Estimates for ideal, clean interfaces

surrogate r2SCAN+rVV10 predicts that Fm-3m TbAs(100) on Fm-3m ThGe(100) has a work of separation of 1.8 J/m².

surrogate r2SCAN+rVV10 predicts that the BaO (100) (Fm-3m)/La₂GeI₂ (0001) (R-3m) interface has a work of separation of 0.3 J/m².

surrogate r2SCAN+rVV10 gives Y (0001)/rutile-type MgF₂ (101) (remark: this method failed a lab check: a work of adhesion's change between two substrates) a work of separation of 0.9 J/m².

surrogate r2SCAN+rVV10 gives Pnma Ir2Si(100) on Fm-3m SnTe(100) (remark: this method failed a lab check: work of separation) a work of separation of 2.4 J/m².

surrogate r2SCAN+rVV10 gives the Co₂MnGa (110) (Fm-3m)/Hf (0001) (P6₃/mmc) interface a work of separation of 4.5 J/m².

surrogate r2SCAN+rVV10 gives Pnma Ni2Ge(001) on R-3c TeO3(01-12) (remark: this method failed a lab check: work of separation) a work of separation of 3.3 J/m².

surrogate r2SCAN+rVV10 gives P4132 Mo3Al2C(110) on Pm-3m FeCo(110) a work of separation of 3.9 J/m².

surrogate r2SCAN+rVV10 predicts that Pm-3m LaCd(110) on I41/amd Mo2N(100) has a work of separation of 2.4 J/m².

surrogate r2SCAN+rVV10 predicts that the LuMg (110) (Pm-3m)/TmTl (111) (Pm-3m) interface has a work of separation of 2 J/m².

surrogate r2SCAN+rVV10 predicts that R-3m Pt2Te3(0001) on Cmcm Zr3AlN(010) has a work of separation of 2.4 J/m².

surrogate r2SCAN+rVV10 gives the VNi₃ (112) (I4/mmm)/TiRu (111) (Pm-3m) interface a work of separation of 4.5 J/m².

surrogate r2SCAN+rVV10 predicts that the TiSe (10-10) (P6₃/mmc)/TiW (110) (Fd-3m) [bcc (110)] interface has a work of separation of 2.6 J/m².

surrogate r2SCAN+rVV10 predicts that P4/nmm BiOBr(001) on R-3m NaRhO2(10-14) has a work of separation of 0.5 J/m².

surrogate r2SCAN+rVV10 predicts that the ThN (100) (Fm-3m)/LiPd (0001) (P-6m2) interface has a work of separation of 3.2 J/m².

surrogate r2SCAN+rVV10 predicts that the PtIn₂ (111) (Fm-3m)/Ta₅N₆ (0001) (P6₃/mcm) interface has a work of separation of 2.2 J/m².

surrogate r2SCAN+rVV10 predicts that the TaB (001) (Cmcm)/Mo₃B₂ (110) (P4/mbm) interface has a work of separation of 6.4 J/m².

surrogate r2SCAN+rVV10 predicts that the LaSn₃ (100) (Pm-3m)/YRh₂ (100) (Fd-3m) interface has a work of separation of 2.8 J/m².

surrogate r2SCAN+rVV10 predicts that the Ag (111) (Fm-3m)/AgAuF₄ (112) (I4/mcm) interface (remark: this method failed a lab check: work of separation) has a work of separation of 1.2 J/m².

surrogate r2SCAN+rVV10 predicts that the TaS₂ (0001) (P6₃/mmc)/GaSb (100) (F-43m) interface (remark: this method failed a lab check: work of separation) has a work of separation of 0.6 J/m².

surrogate r2SCAN+rVV10 predicts that the FeRh (100) (Pm-3m)/Zr₂Si (211) (I4/mcm) interface has a work of separation of 3.7 J/m².

surrogate r2SCAN+rVV10 predicts that the Pd₁₃Te₃ (111) (Fd-3m)/BaAl₂O₄ (0001) (P6₃22) interface (remark: this method failed a lab check: work of separation) has a work of separation of 1.5 J/m².

surrogate r2SCAN+rVV10 gives the V₂AlC (0001) (P6₃/mmc)/Pd₃S (001) (Cmcm) interface a work of separation of 4.1 J/m².

surrogate r2SCAN+rVV10 gives Fm-3m Mg2Ge(111) on R-3 YI3(0001) a work of separation of 0.3 J/m².

surrogate r2SCAN+rVV10 predicts that the TiRu (100) (Pm-3m)/Ir (100) (Fm-3m) interface has a work of separation of 6.5 J/m².

surrogate r2SCAN+rVV10 predicts that the YbPd (111) (Pm-3m)/YB₄ (110) (P4/mbm) interface has a work of separation of 3.8 J/m².

surrogate r2SCAN+rVV10 gives the CuTe (001) (Pmmn)/SrZnO₂ (001) (Pnma) interface (remark: this method failed a lab check: work of separation) a work of separation of 0.5 J/m².

surrogate r2SCAN+rVV10 predicts that the HfIr₃ (100) (Pm-3m)/Cs₂TeBr₆ (100) (Fm-3m) interface (remark: this method failed a lab check: work of separation) has a work of separation of 0.5 J/m².

surrogate r2SCAN+rVV10 predicts that the NiSi₂ (110) (Fm-3m)/Ca₃PN (110) (Pm-3m) interface (remark: this method failed a lab check: work of separation) has a work of separation of 1.1 J/m².

surrogate r2SCAN+rVV10 predicts that the SrNbO₃ (100) (Pnma)/SrTe (100) (Fm-3m) interface (remark: this method failed a lab check: work of separation) has a work of separation of 0.6 J/m².

surrogate r2SCAN+rVV10 gives the TiO (201) (C2/m)/MoP (10-11) (P-6m2) interface a work of separation of 2.8 J/m².

surrogate r2SCAN+rVV10 predicts that I4/mmm Pa(110) on Ccce AuSn4(010) has a work of separation of 2.3 J/m².

surrogate r2SCAN+rVV10 gives the PtCoO₂ (0001) (R-3m)/PtAs₂ (100) (Pa-3) interface (remark: this method failed a lab check: work of separation) a work of separation of 4 J/m².